Machine-learning estimates, not calculations

compound; symmetry; system; method; migration barrier [eV]
SiC; No. 216; diffusion of the Bi(Si)-V(Si) complex, 3C, 1+ charge state; ML-predicted HSE06 hybrid DFT; 6.62